Surrogate-model predictions

Within ML-estimated r²SCAN+rVV10, Zr₂Se(100) (Pnnm) grown on Au(110) (Fm3̄m) is found to have a work of separation of 2.24 J/m². P-4m2 InGaP2(112) [zincblende (110)] on Pbam Bi2Al4O9(100) was studied in ML-estimated r²SCAN+rVV10, where its work of separation equals 0.84 J/m². Within ML-estimated r²SCAN+rVV10, V₂GaC(0001) (P6₃/mmc) grown on Ta₂B(101) (I4/mcm) is found to have a work of separation of 4.89 J/m². NaMgF₃(101) (Pnma) grown on Bi₂GeO₅(100) (Cmc2₁) was studied in ML-estimated r²SCAN+rVV10, where its work of separation equals 1.11 J/m². Within ML-estimated r²SCAN+rVV10, P4/mmm FePd(001) on Pmmn Cu3Sn(100) is found to have a work of separation of 3.05 J/m². HoRh(100) (Pm3̄m) grown on YMg(110) (Pm3̄m) was studied in ML-estimated r²SCAN+rVV10, where its work of separation equals 3.32 J/m². TiSb₂(101) (I4/mcm) grown on ZrAl₃(101) (I4/mmm) was studied in ML-estimated r²SCAN+rVV10, where its work of separation equals 1.97 J/m². Within ML-estimated r²SCAN+rVV10, Pbcn FeAl3Si2(001) on F-43m ZrCoBi(110) (remark: this method failed a lab check: work of separation) is found to have a work of separation of 2.61 J/m². Within ML-estimated r²SCAN+rVV10, LaZn(110) (Pm3̄m) grown on Cr₃C₂(001) (Pnma) is found to have a work of separation of 3.25 J/m². Within ML-estimated r²SCAN+rVV10, Fddd RuGa2(010) on F-43m InP(111)A is found to have a work of separation of 1.98 J/m². Na₂S(111) (Fm3̄m) grown on ZnSe(111)A (F4̄3m) was studied in ML-estimated r²SCAN+rVV10, where its work of separation equals 0.58 J/m². Within ML-estimated r²SCAN+rVV10, HoHg(110) (Pm3̄m) grown on YPt₂(110) (Fd3̄m) is found to have a work of separation of 3.15 J/m². Within ML-estimated r²SCAN+rVV10, Os(0001)/β-YF3-type YF₃(010) (remark: this method failed a lab check: a work of adhesion's change between two substrates) is found to have a work of separation of 0.44 J/m². Within ML-estimated r²SCAN+rVV10, In₄Se₃(100) (Pnnm) grown on CaS(100) (Fm3̄m) is found to have a work of separation of 0.73 J/m². Fd-3m Ge(110) on P3121 Se(10-10) was studied in ML-estimated r²SCAN+rVV10, where its work of separation equals 0.68 J/m². Within ML-estimated r²SCAN+rVV10, Au(001)/TiO₂(101) (rutile type) (remark: this method failed a lab check: a work of adhesion's change between two substrates) is found to have a work of separation of 0.68 J/m².